Estimates for ideal, clean interfaces

Within ML-predicted r2SCAN+rVV10, B2 HoMg(110) deposited on rhombohedral BaSnF6(11-20) (remark: this method failed a lab check: work of separation) is found to have a work of separation of 3.31 J/m².